ML-r2SCAN+rVV10 gives V_S⁰ in Sr4In2Te2S5 (space group #127) (μ_S at the S-rich limit) a ΔEf of 2.53 eV.

ML-r2SCAN+U gives V_O⁰ in Ba4Bi3ScO12 (space group #229) (μ_O at the O-rich limit) a ΔEf of 1.52 eV.

ML-DFT (r2SCAN) gives a neutral Si vacancy in Ba2SnSi2O8 (space group P4bm) (Si-rich) a ΔEf of 12.69 eV.

ML-DFT (r2SCAN) predicts that V_Cd⁰ in Ag18Cd11Sn9AsHS39 (space group #1) (μ_Cd at the Cd-rich limit) has a ΔEf of 2.14 eV.

ML-DFT (r2SCAN) predicts that a neutral Y vacancy in YMoC2 (space group Pnma) (Y-rich) has a ΔEf of 5.06 eV.

ML-DFT (r2SCAN) gives a neutral P vacancy in Al4B16PC7 (space group P-1) (P-rich) a ΔEf of 2.85 eV.

ML-DFT (r2SCAN) predicts that V_Ge⁰ in TiGeMoO6 (space group #163) (μ_Ge at the Ge-rich limit) has a ΔEf of 3.86 eV.

ML-DFT (r2SCAN) gives V_Zr⁰ in RhZr32Te31 (space group #8) (μ_Zr at the Zr-rich limit) a ΔEf of 0.24 eV.